Task: estimate the ML-DFT (r2SCAN) result for zirconium in tantalum at 550 K.
Answer: free energy change per solute atom on segregation from the bulk to grain boundaries -0.54 eV

Q: What does ML-DFT (r2SCAN) give for In in Cu at 500 K?
A: The free energy change per solute atom on segregation from the bulk to grain boundaries is -0.56 eV.

Task: estimate the ML-DFT (r2SCAN) result for indium in nickel at 500 K.
Answer: free energy change per solute atom on segregation from the bulk to grain boundaries -0.74 eV

Task: estimate the ML-DFT (r2SCAN) result for hafnium in platinum at 800 K.
Answer: free energy change per solute atom on segregation from the bulk to grain boundaries -0.02 eV

Q: What does ML-DFT (r2SCAN) give for La in Co at 600 K?
A: The free energy change per solute atom on segregation from the bulk to grain boundaries is -1.98 eV.

Q: What does ML-DFT (r2SCAN) give for germanium in nickel at 850 K?
A: The free energy change per solute atom on segregation from the bulk to grain boundaries is -0.36 eV.

Task: estimate the ML-DFT (r2SCAN) result for bromine in palladium at 600 K.
Answer: free energy change per solute atom on segregation from the bulk to grain boundaries -0.77 eV

Task: estimate the ML-DFT (r2SCAN) result for selenium in palladium at 750 K.
Answer: free energy change per solute atom on segregation from the bulk to grain boundaries -0.70 eV

Q: What does ML-DFT (r2SCAN) give for Te in Pt at 550 K?
A: The free energy change per solute atom on segregation from the bulk to grain boundaries is -0.77 eV.

Q: What does ML-DFT (r2SCAN) give for Ga in Ti at 550 K?
A: The free energy change per solute atom on segregation from the bulk to grain boundaries is -0.24 eV.

Task: estimate the ML-DFT (r2SCAN) result for barium in platinum at 550 K.
Answer: free energy change per solute atom on segregation from the bulk to grain boundaries -1.98 eV

Q: What does ML-DFT (r2SCAN) give for hydrogen in palladium at 900 K?
A: The free energy change per solute atom on segregation from the bulk to grain boundaries is -0.10 eV.

Task: estimate the ML-DFT (r2SCAN) result for Pb in Ir at 600 K.
Answer: free energy change per solute atom on segregation from the bulk to grain boundaries -1.31 eV

Task: estimate the ML-DFT (r2SCAN) result for Se in Ag at 800 K.
Answer: free energy change per solute atom on segregation from the bulk to grain boundaries -0.31 eV

Task: estimate the ML-DFT (r2SCAN) result for barium in rhodium at 750 K.
Answer: free energy change per solute atom on segregation from the bulk to grain boundaries -2.14 eV

Q: What does ML-DFT (r2SCAN) give for Ta in Ni at 850 K?
A: The free energy change per solute atom on segregation from the bulk to grain boundaries is -0.50 eV.